MoRh$_2$Ni in C2/c, #15 by ML-r2SCAN -> absorption of a small sphere in water (400 to 700 nm) 6.46 μm²/μm³
EuTi$_2$Sn$_2$ in C2/m, #12 by ML-r2SCAN -> states at Fermi level with spin-orbit coupling 0.69 per eV per atom
Lu$_4$Ga$_4$Ge$_2$S$_7$O$_7$ in Pmn2$_1$, #31, at 300 kelvin by ML-r2SCAN -> median free path (heat carriers) 42 nm
BaGd2O4 in R3c by ML-r2SCAN -> total infrared intensity 5885 km/mol
Li$_2$MgSi in P6$_3$/mmc, #194 by ML-r2SCAN shifted to the HSE06 gap -> birefringence at 589 nm 0.44
SrPdZn$_4$ in C2/m, #12 by ML-r2SCAN -> reflectance (550 nm) 69.2 %
Sc$_3$Cu$_8$Ag in P3m1, #156 by ML-r2SCAN -> elastic constant (C33) 196 GPa
LaTi3As2Rh2 in I4mm by ML-r2SCAN (remark: probably metallic, and in good metals electrons carry most of the heat) -> minimum lattice thermal conductivity 0.830 W/(m K)
Ca3Cd2BiAs in Pmn21 by ML-r2SCAN+rVV10 -> universal anisotropy index 0.276
TiN$_5$ in Cmmm, #65 by ML-r2SCAN -> permittivity at 633 nm (ε2) 6.9
Cs$_2$Tl$_2$Pb in C2/c, #15 by ML-r2SCAN -> Young's modulus 14.1 GPa
Na3LiHfSiO6 in Cmcm by ML-r2SCAN shifted to the HSE06 gap -> birefringence at long wavelengths 0.0226
Li$_6$CaMg$_3$Tl$_2$Br$_{16}$ in P2$_1$, #4 by ML-r2SCAN -> volume 27.0 Å³/atom
K2MgTiSe4 in Fddd, at 300 K by ML-r2SCAN+rVV10 -> tunnelling percent of conductivity 30.2
Tl$_2$HgGeS$_4$ in C2/c, #15 by ML-r2SCAN -> Young's modulus 25.5 GPa
RuHg2KCl8 in P-1 by ML-r2SCAN+rVV10 -> distance to the next valence band of its spin 0.095 eV
MgTl$_2$S$_4$ in I4/m, #87 by ML-HSE06 -> birefringence 0.080
ordered MgTe$_{0.5}$S$_{0.5}$ (20$\bar{1}$) in Cm, #8 by ML-r2SCAN+rVV10 -> estimated gap at face 2.71 eV
YTiO$_3$ in C2/c, #15 by ML-r2SCAN+U shifted to the HSE06 gap -> direct absorption at 589 nm 0.5 per μm
Hf6AlBi2 in P-62m by ML-r2SCAN -> wavelength (dip in reflectance) 431 nm
Ta$_2$Mo$_3$ in P4/mmm, #123 by ML-r2SCAN -> longitudinal sound speed 5.35 km/s
Li$_2$AcInSe$_4$ in Ama2, #40 by ML-r2SCAN -> electron density of states mass 0.59 m_e
CoBi2TeS3 in Imm2, at 300 K by ML-r2SCAN -> isochoric heat capacity 1.55 MJ/(m³ K)
SrLa$_2$UTiO$_9$ in Iba2, #45 by ML-r2SCAN+U -> vibrational free energy (100 K) 54.5 meV/atom
Y$_2$SiO$_4$(CO$_3$) in P$\bar{1}$, #2 by ML-r2SCAN+SOC -> conduction spin splitting coefficient α 0.0000 eV Å
Sr2Ga3Sn2 in C2/m by ML-r2SCAN -> resistivity times mean free path along best axis 17.8 ×10⁻¹⁶ Ω m²
K2Cr2WI10Cl2 in P-1 by ML-r2SCAN+U+rVV10 -> vibrational free energy (1000 K) -543 meV/atom
MgTa$_4$Ru$_5$ in P4/mmm, #123 by ML-r2SCAN -> lowest plasmon 16.5 eV
CuAlGeS in I2$_1$2$_1$2$_1$, #24 by ML-r2SCAN -> largest harvesting figure 0.38 GPa
SrMg$_3$Sn$_2$GeIr$_3$ in P$\bar{6}$m2, #187 by ML-r2SCAN -> interband ε2 (0.5 eV) 46
CaSc$_2$Zn$_4$P$_2$Ir$_3$ in Pm$\bar{3}$, #200 by ML-r2SCAN -> rms Fermi velocity 3.88 ×10⁵ m/s
Ca2MnN2 in I4/mmm by ML-r2SCAN -> magnetisation 0.002 T